Values estimated by a neural network for real and hypothetical materials (not simulated directly):

Formula & Theory & Remark & Work of separation [J/m²] \\
\hline
orthorhombic Gd$_3$NbO$_7$(100) on top of orthorhombic Zn$_2$SnO$_4$(001) [spinel (100)], fit 2 & ML-r²SCAN+rVV10 & this method failed a lab check & 2.0 \\
tetragonal CaMoO$_4$(112) on top of tetragonal AgLaOS(001) & ML-r²SCAN+rVV10 & this method failed a lab check & 0.6 \\
P-3m1 SrMg2As2(0001) on F-43m InSb(110) & ML-r²SCAN+rVV10 & this method failed a lab check & 0.5 \\
cubic SrPd$_2$(111) on top of cubic ScPd$_3$(111) & ML-r²SCAN+rVV10 & this method failed a lab check & 2.5 \\
SnSe(010) [Cmcm] on top of tetragonal MnAl(001) & ML-r²SCAN+rVV10 & this method failed a lab check & 1.7 \\
I4/mcm Nb5Si3(101) on P21/m TiS3(10-1) & ML-r²SCAN+rVV10 & this method failed a lab check & 3.1 \\
cubic Fe(110) on top of cubic LaH$_2$(111) & ML-r²SCAN+rVV10 & this method failed a lab check & 2.4 \\
zinc-blende BN(110) on top of tetragonal CuBSe$_2$(101) & ML-r²SCAN+rVV10 & this method failed a lab check & 0.6 \\